Surrogate-model predictions

tetragonal ZrO2, interstitial Na atoms in charge state +1; ML-estimated r2SCAN; migration barrier: 1.95 eV